BiMo2Se3SBr2Cl (space group C2), F on Se's site | an ML model of the study of a defect (r²SCAN+rVV10, against HSE06's band edges) (remark: further charges may be stable) | defect formation energy (DFE) with E$_{F}$ at the center of the band gap, under defect-favoring growth conditions 1.27 eV
melt-quenched amorphous Al$_{2}$O$_{3}$-Ta$_{2}$O$_{5}$-SiO$_{2}$ (molar ratio 51.3:19.7:29.1) | an ML model of a learned potential | mass density (ρ) 4.11 g/cm³
amorphous Ga0.9Ti0.1O1.13N0.28 on SiGe | ML-r²SCAN with hybrid band edges (remark: a learned potential made the glass; this method failed a lab check) | electron tunneling barrier -0.07 eV
a-Fe$_{70}$Si$_{17}$P$_{13}$ | ML-DFT (r2SCAN) (remark: a learned potential made the glass) | mass density (ρ) 6.77 g/cm³
Ba$_{2}$ZnAs$_{2}$(010)/Cu$_{2}$HgSiTe$_{4}$(103) interface | ML-r²SCAN+rVV10 with HSE06 band edges | valence band offset E$_{v}$(Ba$_{2}$ZnAs$_{2}$) − E$_{v}$(Cu$_{2}$HgSiTe$_{4}$) 0.14 eV
Bi$_{2}$TbO$_{4}$Cl (space group P4/mmm), T/K = 300 | ML-DFT (r2SCAN) | κ$_{L}$ (isotopically pure) 6.8 W/mK
TiSi(210)/Lu$_{2}$WO$_{6}$(100) | ML-r²SCAN+rVV10 with HSE06 band edges (remark: this method failed a lab check) | electron barrier height 0.55 eV
Al$_{3}$Ga$_{2}$InZr$_{2}$Sc (space group Amm2) | ML-DFT (r2SCAN) | estimated band-gap energy 0.00 eV